Estimated by a model fitted to DFT

surrogate r2SCAN gives Au_C + V_C complex with charge +1 in SiC (4H) a hopping barrier for long-range diffusion of 4.17 eV.
ML-estimated r2SCAN predicts that Nb_Al with a neighbouring V_Al in the -2 charge state in θ-Al2O3 has a migration barrier of 2.81 eV.
ML-HSE06 gives a Ca atom occupying a La site paired with In at a La site in rhombohedral LaAlO3 a pair binding energy at total charge 0 of 0.16 eV.
estimated HSE06 predicts that the Ca_In-Sn_In pair in bixbyite In2O3 has a binding energy (positive if they attract) (Ca_In(0) + Sn_In(+1) → Ca_In–Sn_In(+1)) of 0.22 eV.